According to ML-r2SCAN+rVV10, a-(La2O3)0.389(MgO)0.611 (remark: a learned potential made the glass) has a density of 5.3 g/cm³.
According to ML-r2SCAN, Sr3Ga2Cu4Si2N4 (space group I4/mmm) has a formation energy of -0.6 eV per atom.
According to ML-r2SCAN with HSE06 band edges, a N self-interstitial (N_i) in ordered Sr0.2Ca2.8N2 (space group R32) (in the growth environment that most promotes this defect) (remark: further charges may be stable) has a formation energy with Fermi level in mid gap of 1.2 eV.
According to an ML model of a dielectric-dependent hybrid + SOC, PbZrO3/Ba0.5Pb0.5Zr0.75Hf0.25O3, pseudomorphic on SrTiO3(001) (remark: this method failed a lab check) has an electron barrier from the first layer into the second of 0.3 eV.
According to ML-HSE06, O4SiW (space group P21) has an estimated band gap of 1.0 eV.
According to ML-r2SCAN with HSE06 band edges, interstitial Y in YOF (space group R-3m) (remark: further charges may be stable) has a transition level above valence band (0/-1) of 5.9 eV.
According to ML-r2SCAN+rVV10, BaSn3Te4 (space group Cmcm) has an electron effective mass of 0.18 electron masses.
According to ML-HSE06, Al5BiGa6O18 (space group P3) has an estimated band gap of 4.4 eV.
According to an ML model of the study of a defect (r2SCAN+rVV10, against HSE06's band edges), Mg on In's site in CdInPSe (space group R3m) (remark: further charges may be stable) has a defect's formation energy in mid-gap, under the growth that favours it of 1.1 eV.
According to ML-GW (G0W0 from r2SCAN), Bi6Cl2F4Lu3Ni3 (space group P-1) has an estimated band gap of 0.5 eV.
According to ML-r2SCAN, F3FeO2Tc (space group C2/c) has an estimated band gap of 0.4 eV.
At the ML-r2SCAN level, Cu3Rh3V2 (space group P-6m2) shows a plasma frequency of 3.3 eV.
At the ML-r2SCAN with HSE06 band edges level, an interstitial H atom (H_i) in AgInMg2S4 (space group I-42m) (in the growth environment that most promotes this defect) (remark: further charges may be stable) shows a formation energy with Fermi level in mid gap of 1.4 eV.
According to ML-HSE06 + SOC, GaAs/In0.9375Al0.0625As on InP(110) (remark: this method failed a lab check) has an electron barrier from the first layer into the second of -0.1 eV.
At the ML-r2SCAN+rVV10 level, B9Pd2Sb20Sr2 (space group P2/m) shows a bulk modulus of 67 GPa.
According to ML-r2SCAN, Ba3MgGe2 (space group Ibam) has a hole mass of 0.5 m_e.